Estimates for ideal, clean interfaces

[ML-predicted r2SCAN+rVV10] Xe(111) on a ScN(100) substrate: work of separation (WoS) = 0.2 J/m^2
[ML-predicted r2SCAN+rVV10] Nb(100) on a Zr9S2(001) substrate: work of separation (WoS) = 3.77 J/m^2
[ML-predicted r2SCAN+rVV10] MgAu(110) on a BaMg2Sb2(0001) substrate (remark: this method failed a lab check: work of separation): work of separation (WoS) = 1.04 J/m^2
[ML-predicted r2SCAN+rVV10] Ru(0001)/Mo2C(111) stack (remark: this method has passed no lab check, and failed one on pairs that react): interfacial cleavage energy = 4.28 J/m^2
[ML-predicted r2SCAN+rVV10] Nb3B2(110) on a TaMoN(001) substrate: work of separation (WoS) = 3.06 J/m^2
[ML-predicted r2SCAN+rVV10] Nb5Si3(100) on a CuTe(001) substrate: work of separation (WoS) = 1.86 J/m^2
[ML-predicted r2SCAN+rVV10] TmIn3(110) on a HfSi2(010) substrate: work of separation (WoS) = 2.27 J/m^2
[ML-predicted r2SCAN+rVV10] Hf5Te4(110) on a ZnGeN2(010) substrate (remark: this method failed a lab check: work of separation): work of separation (WoS) = 1.67 J/m^2
[ML-predicted r2SCAN+rVV10] P63/mmc Ti2AlN(0001) on P63/mmc NiSb(10-10): work of separation (WoS) = 3.2 J/m^2
[ML-predicted r2SCAN+rVV10] LuMg(100) on a ZrNi3(0001) substrate: work of separation (WoS) = 3.42 J/m^2
[ML-predicted r2SCAN+rVV10] AlF3(10-14) on an AgCl(110) substrate: work of separation (WoS) = 0.63 J/m^2
[ML-predicted r2SCAN+rVV10] bcc W(110) on a NbAu2(10-10) substrate: work of separation (WoS) = 5.32 J/m^2
[ML-predicted r2SCAN+rVV10] Cmcm YSi(010) on P63/mmc BaAgP(11-20) (remark: this method failed a lab check: work of separation): work of separation (WoS) = 1.37 J/m^2
[ML-predicted r2SCAN+rVV10] Im-3m Nb(110) on Pm-3m HoHg(110): work of separation (WoS) = 2.96 J/m^2
[ML-predicted r2SCAN+rVV10] Pm-3m NiAl(110) on I4/mmm La2O2Te(103) (remark: this method failed a lab check: work of separation): work of separation (WoS) = 1.1 J/m^2
[ML-predicted r2SCAN+rVV10] Cu(111) on a MnIr(101) substrate: work of separation (WoS) = 3.5 J/m^2
[ML-predicted r2SCAN+rVV10] W2C(101) on a Tl(10-11) substrate: work of separation (WoS) = 2.23 J/m^2
[ML-predicted r2SCAN+rVV10] W5Si3(110) on a K2PdCl6(110) substrate (remark: this method failed a lab check: work of separation): work of separation (WoS) = 1.62 J/m^2
[ML-predicted r2SCAN+rVV10] ZrGe(001) on a NdCd(110) substrate: work of separation (WoS) = 2.06 J/m^2
[ML-predicted r2SCAN+rVV10] P4/mmm Sr2Nb5O9(001) on P21/c As2Se3(010) (remark: this method failed a lab check: work of separation): work of separation (WoS) = 0.92 J/m^2
[ML-predicted r2SCAN+rVV10] Tb(0001) on a Nb(100) substrate: work of separation (WoS) = 3.12 J/m^2
[ML-predicted r2SCAN+rVV10] CuAl2(211) on a Pt(100) substrate: work of separation (WoS) = 5.4 J/m^2
[ML-predicted r2SCAN+rVV10] SrHg(110) on an In(001) substrate: work of separation (WoS) = 1.35 J/m^2
[ML-predicted r2SCAN+rVV10] ScPt3(100) on a NaYS2(10-14) substrate (remark: this method failed a lab check: work of separation): work of separation (WoS) = 1.62 J/m^2